# Neural-network predictions for materials that may not exist (not simulated directly)

ML-DFT-r2SCAN run on Zr5Nb5Si7 (P3m1) finished: E_form = -0.83 eV/atom
ML-DFT-HSE06 run on GdAs3O9 (C2221) finished: E_form = -1.72 eV/atom
ML-DFT-r2SCAN run on Bi4Zr3O12 (I-4) finished: E_form = -2.42 eV/atom
ML-DFT-HSE06 run on Sr4HfZr2O10 (P21) finished: E_form = -3.33 eV/atom
ML-r2SCAN+rVV10 run on Ga32As31 (P-43m) finished: E_form = -0.40 eV/atom
ML-r2SCAN+rVV10 run on La8Sc4Bi6C3 (P6_3/mmc) finished: E_form = -0.90 eV/atom
ML-DFT-r2SCAN run on La3MgZn2In18 (P4/mmm) finished: E_form = -0.30 eV/atom
ML-DFT-r2SCAN run on Ti2Mn3Si (R-3m) finished: E_form = -0.36 eV/atom